{"formula": "Pd2AuFe", "sg": "P4/mmm, no. 123", "xc": "ML-r²SCAN", "lowest free-carrier plasma energy [eV]": 4.8}